Crystal, Space group, Method, Absorption of a small sphere in water (700 to 1350 nm) [μm²/μm³]
Y2Rh2Al, P4/mbm, ML-DFT-r2SCAN, 4.97
In5Al4Sn2, C2/m, ML-DFT-r2SCAN, 1.34
PbHf₄SnN₃, R3m, ML-DFT-r2SCAN, 4.30
ThMg₂Pd₄Al, R3̄m, ML-DFT-r2SCAN, 4.21